These calculated values have been blurred a little, so none is exact

approximate HSE06 run on diamond cubic Si in Fd-3m, P-on-Si substitution paired with the C-on-Si substitution at nearest-neighbour distance finished: binding energy evaluated at mid-gap = -0.51 eV
approximate HSE06 run on HfZrO4 in Pc, nearest-neighbour configuration of Ti substituting for Hf and the Sc_Hf substitutional defect, an ordered alloy finished: binding energy (positive if they attract) (Sc_Hf(-1) + Ti_Hf(0) → Sc_Hf–Ti_Hf(-1)) = 0.79 eV
approximate HSE06 run on θ-Al2O3, Si_Al substitutional defect directly beside N occupying one O site finished: position of the +2/+1 level above the VBM = 0.81 eV
approximate HSE06 run on wurtzite AlN, Be substituting for Al paired with the Al vacancy (remark: Be_Al–v_Al can rearrange into a lower defect; v_Al can rearrange into a lower defect) finished: fixed-charge binding energy (q = -1) = 0.03 eV
approximate HSE06 run on 4H-SiC, substitutional Sc on the Si sublattice paired with a vacancy on the Si site (remark: Sc_Si–v_Si(-3) can rearrange into a lower defect; Sc_Si–v_Si(-4) may not be converged; Sc_Si–v_Si can rearrange into a lower defect) finished: -3/-4 charge-state transition energy above the VBM = 3.1 eV
approximate HSE06 run on monoclinic HfO2 in P21/c, substitutional fluorine on the oxygen sublattice next to a vacancy on the hafnium site (remark: the host may rearrange around F_O–v_Hf(-1)) finished: transition level above valence band (-1/-3) = 1.31 eV
approximate HSE06 run on β-Ga2O3, Al atom occupying a Ga site next to Mg in place of one Ga atom finished: association energy for Al_Ga(0) + Mg_Ga(+1) → Al_Ga–Mg_Ga(+1) = 0.34 eV
approximate HSE06 run on monoclinic ZrO2, nearest-neighbour pair of a single C atom replacing O and C on the O sublattice (remark: a level of C_O–C_O may be missing) finished: ε(-2/-4) above the valence band maximum = 4.7 eV
approximate HSE06 run on hexagonal La2O3, Zr_La substitutional defect with a single Y atom replacing La as its nearest neighbour finished: reaction energy gain for Y_La(0) + Zr_La(+1) → Y_La–Zr_La(+1) = 0.13 eV